formula & space group & case & method & remark & result \\
\hline
(110)-oriented Rb2AlBO4 surface & F-43m & - & ML-r²SCAN & - & E_vac − E_VBM 3.46 eV \\
(01-11)-oriented CaSn3Ir2Pd2Rh surface & R-3m & - & ML-r²SCAN & - & workfunction 4.14 eV \\
Sr3Gd16In2Ge3O33 & Pm & - & ML-HSE & - & E_form -3.05 eV atom⁻¹ \\
Ba2ZnMoO6 & Fm-3m & K on Ba's site & ML-DD-RSH-CAM & further charges may be stable & transition level ε(0/−1) measured from the VBM 1.47 eV \\